The ML-estimated atomic volume Ω associated with Ca1 Ge2 Ru1 is 19.3 Å³.